Surrogate-model predictions

1. Nb(110) on LaInO3(100) (orthorhombic perovskite structure): ML-estimated r²SCAN+rVV10 (remark: this method failed a lab check: a work of adhesion's change between two substrates) work of separation 3 J/m²
2. YMg(110) [Pm-3m]/ScB12(110) [Fm-3m] interface: ML-estimated r²SCAN+rVV10 work of separation 4.3 J/m²
3. ZrB2(10-11) [P6/mmm]/TlBiTe2(10-14) [R-3m] interface: ML-estimated r²SCAN+rVV10 (remark: this method failed a lab check: work of separation) work of separation 1.5 J/m²
4. TiAl(101) on Pb-terminated PbTiO3(100): ML-estimated r²SCAN+rVV10 (remark: this method failed a lab check: a work of adhesion's change between two substrates) work of separation 1.1 J/m²